Estimates, from a fitted model

# ML-estimated polycrystalline bulk modulus [GPa]; ML-estimated thermal conductivity k [W/m·K]; ML-estimated enthalpy of formation ΔH_f [eV per atom]; ML-estimated average atomic volume [Å³]
C2/m PSe2: 17.3 3.4 -0.16 26.4
CuIrP: 190 12 -0.35 13.47
Au5F21Ga2: 20.1 1.6 -1.54 14.08
K4O4Pt: 37.3 1.6 -1.36 18.81
LuRu1.8S1.2C: 158 10 -0.73 14.64
FeK3: 6.5 21 0.19 52.4
B5Rh4: 261 30 -0.33 9.75
P6_3/mmc ReSi4: 179 25 -0.23 13.93